formula & space group & method & elastic tensor component C$_{44}$ [GPa] \\
\hline
CaCo$_{4}$Si$_{4}$Ge$_{2}$ & I$\bar{4}$2m, no. 121 & ML-r2SCAN & 89.7 \\
ZnH$_{2}$P$_{2}$O$_{7}$ & C2/c, no. 15 & ML-r2SCAN+U & 38.4 \\
La$_{3}$ZnAl & Cmcm, no. 63 & ML-r2SCAN & 28.2 \\
Rb$_{2}$B$_{4}$O$_{7}$ & P$\bar{1}$, no. 2 & ML-r2SCAN & 16.7 \\
YAu$_{3}$Zn$_{2}$ & Pnma, no. 62 & ML-r2SCAN & 30.4 \\
Ti$_{6}$SnGeN & C2/m, no. 12 & ML-r2SCAN & 80.4 \\
Co6SnAu & P4/mmm & ML-r2SCAN & 98.1 \\
KScW$_{2}$O$_{8}$ & C2/c, no. 15 & ML-r2SCAN & 50.6 \\
Ta$_{14}$WSn & Ibam, no. 72 & ML-r2SCAN & 70.2 \\
Ta5Nb4V & P4/mmm & ML-r2SCAN & 46.2 \\
Sr$_{3}$Zn$_{2}$ & C2/c, no. 15 & ML-r2SCAN & 9.7 \\
Y$_{16}$CdSi$_{11}$ & P$\bar{4}$, no. 81 & ML-r2SCAN & 46.0 \\
Ba$_{4}$FeGe$_{8}$Ir$_{2}$Pt$_{6}$ & P1, no. 1 & ML-r2SCAN & 45.2 \\
LaMg$_{5}$In$_{2}$ & Immm, no. 71 & ML-r2SCAN & 29.2 \\
VSb & Cmcm, no. 63 & ML-r2SCAN & 61.5 \\
BaTe$_{3}$(Nb$_{2}$S$_{7}$)$_{2}$ & P2$_{1}$/c, no. 14 & ML-r2SCAN+U & 18.1 \\